Estimated by a model fitted to DFT

{"compound": "diamond-cubic Ge", "space_group": "Fd-3m", "system": "Al_Ge–Pt_Ge pair", "method": "ML-HSE06", "binding energy of the complex for Al_Ge⁻ + Pt_Ge⁺ → (Al_Ge-Pt_Ge)⁰ (positive = bound) [eV]": 0.6}
{"compound": "2H-MoS2", "system": "Y_Mo–Cu_i pair", "method": "estimated HSE06", "binding energy of the complex for Fermi level at the valence band maximum (positive = bound) [eV]": 0.66}
{"compound": "cubic diamond (carbon)", "system": "defect pair of substitutional Mn and substitutional P", "method": "ML-predicted HSE06", "binding energy of the complex for Mn_C⁰ + P_C⁺ → (Mn_C-P_C)⁺ (positive = bound) [eV]": -0.36}
{"compound": "quartz (SiO2)", "space_group": "P3221", "system": "Li_Si–Te_O pair", "method": "ML-HSE06", "binding energy of the complex for Li_Si⁰ + Te_O⁺ → (Li_Si-Te_O)⁺ (positive = bound) [eV]": 7.77}